Surrogate-model predictions

estimated r²SCAN+rVV10 predicts that TmTl(100) deposited on ThP(100) has a separation work of 1.88 J/m^2.
estimated r²SCAN+rVV10 gives Pm-3m PbTiO3(100) on P63/mmc WSe2(0001) a separation work of 0.53 J/m^2.